- TiAs$_2$ [Fddd], As–Ti antisite pair, charge: 0: ML-r2SCAN meta-GGA energy required to interchange two atoms on nearby lattice sites 3.8 eV
- Ba$_2$Ta$_4$Ga$_2$SnN$_2$ [Cmcm], Ba–Sn antisite pair, charge: 0: ML-r2SCAN meta-GGA energy required to interchange two atoms on nearby lattice sites 4.0 eV
- SrNi$_4$O$_8$ [R-3m], Sr–Ni antisite pair, charge: 0: ML-r2SCAN+U energy required to interchange two atoms on nearby lattice sites 3.8 eV
- C16H14O6Zn [P21], H and Zn on each other's sites, charge: 0: ML-r2SCAN+rVV10 energy required to interchange two atoms on nearby lattice sites 1.4 eV
- Ti$_2$PdC [Cmcm], Pd–C antisite pair, charge: 0: ML-r2SCAN meta-GGA energy required to interchange two atoms on nearby lattice sites 2.4 eV
- CrRuRhSb [F-43m], Rh–Ru antisite pair, charge: 0: ML-r2SCAN meta-GGA energy required to interchange two atoms on nearby lattice sites -0.2 eV
- Ti$_3$B$_2$ [P4/mbm], Ti–B antisite pair, charge: 0: ML-r2SCAN meta-GGA energy required to interchange two atoms on nearby lattice sites 5.2 eV
- CsAmSe$_2$ [R-3m], Am–Cs antisite pair, charge: 0: ML-r2SCAN meta-GGA energy required to interchange two atoms on nearby lattice sites 1.7 eV
- ZnGe$_2$ [P6/mmm], Ge–Zn antisite pair, charge: 0: ML-r2SCAN meta-GGA energy required to interchange two atoms on nearby lattice sites 0.2 eV
- La$_5$ThCu$_2$Te$_3$ [P-6], Cu–Te antisite pair, charge: 0: ML-r2SCAN meta-GGA energy required to interchange two atoms on nearby lattice sites 1.4 eV
- NaZr2CH2 [P-3m1], H and Na on each other's sites, charge: 0: ML-r2SCAN meta-GGA energy required to interchange two atoms on nearby lattice sites 2.6 eV
- As$_6$S [C2/c], S–As antisite pair, charge: 0: ML-r2SCAN meta-GGA energy required to interchange two atoms on nearby lattice sites 0.9 eV
- In$_2$NbO$_5$ [P2/c], In–O antisite pair, charge: 0: ML-r2SCAN meta-GGA energy required to interchange two atoms on nearby lattice sites 6.1 eV
- BaAg$_2$Sn$_2$ [P2$_1$/c], Sn–Ag antisite pair, charge: 0: ML-r2SCAN meta-GGA energy required to interchange two atoms on nearby lattice sites 0.7 eV
- CaMnSi [P-6m2], Mn–Si antisite pair, charge: 0: ML-r2SCAN meta-GGA energy required to interchange two atoms on nearby lattice sites 1.8 eV
- CuC$_8$ [Pmmm], C–Cu antisite pair, charge: 0: ML-r2SCAN meta-GGA energy required to interchange two atoms on nearby lattice sites 4.5 eV
- GaInAs$_2$ [R3m], In–Ga antisite pair, charge: 0: ML-r2SCAN meta-GGA energy required to interchange two atoms on nearby lattice sites -0.2 eV
- MoGe$_2$ [I4/mmm], Ge–Mo antisite pair, charge: 0: ML-r2SCAN meta-GGA energy required to interchange two atoms on nearby lattice sites 4.7 eV
- SrPd$_5$ [P6/mmm], Pd–Sr antisite pair, charge: 0: ML-r2SCAN meta-GGA energy required to interchange two atoms on nearby lattice sites 3.4 eV
- CuAsO$_3$ [R-3], Cu–As antisite pair, charge: 0: ML-r2SCAN meta-GGA energy required to interchange two atoms on nearby lattice sites 2.5 eV
- Ca$_6$AlP$_5$ [P6$_3$/mcm], Ca–Al antisite pair, charge: 0: ML-r2SCAN+rVV10 energy required to interchange two atoms on nearby lattice sites 2.6 eV
- Ag$_2$VO$_2$(AsO$_4$) [P-1], As–V antisite pair, charge: 0: ML-r2SCAN meta-GGA energy required to interchange two atoms on nearby lattice sites 1.0 eV
- Na$_2$CoV$_2$O$_7$ [P-42$_1$m], V–Co antisite pair, charge: 0: ML-r2SCAN+U energy required to interchange two atoms on nearby lattice sites 2.2 eV
- Zr$_2$Mo$_4$In$_3$C$_3$ [C2/c], C–Mo antisite pair, charge: 0: ML-r2SCAN meta-GGA energy required to interchange two atoms on nearby lattice sites 6.1 eV